Estimates from a network trained on simulations for known or invented materials (not first-principles results)

When Mn7Ge3O20 (Cm) is calculated with ML-r2SCAN, the formation energy from the elements is -1.85 eV/atom.